Machine-learning estimates, not calculations

1. orthorhombic NiSi, Mo_Si-V_Si pair: ML-r2SCAN migration energy 1.86 eV
2. HfO2 [P21/c], Pd_int [0], monoclinic: ML-predicted r2SCAN long-range migration barrier 2.32 eV
3. ZrO2 [P42/nmc], 0 state of Ar interstitial, tetragonal: surrogate HSE06 energy barrier for diffusion (excluding formation) 1.2 eV
4. Ga2O3, Mo interstitial in the +6 charge state, β-phase: ML-r2SCAN migration barrier 1.99 eV
5. Si, B(i) [+3], diamond-cubic: ML-r2SCAN hopping barrier for long-range diffusion 0.39 eV
6. C, Hf_C bound to a nearest-neighbour C vacancy in the +1 charge state, diamond-cubic: ML-estimated r2SCAN energy barrier for diffusion (excluding formation) 9.17 eV
7. Cu2O [Pn-3m], manganese migration by the interstitial mechanism, cuprite, charge +2: ML-HSE06 kinetic barrier to long-range diffusion 0.44 eV
8. WSe2, Nb(i) in the +2 charge state, bulk 2H: ML-predicted r2SCAN kinetic barrier to long-range diffusion 1.75 eV
9. GaN [P63mc], Mn migration by the vacancy mechanism, wurtzite, on Ga's site, paired with a vacancy of Ga, charge -4: surrogate HSE06 rate-limiting migration barrier 2.17 eV
10. Sc2O3, O-site C with an adjacent O vacancy in charge state +2, bixbyite: estimated HSE06 migration barrier 1.89 eV
11. ZrSiO4 [I41/amd], substitutional Ga on the O sublattice diffusing with a O vacancy with charge -1, zircon-type: ML-predicted r2SCAN migration barrier 3.45 eV
12. rutile GeO2, diffusing Sb interstitials, q = +1: surrogate r2SCAN diffusion barrier 1 eV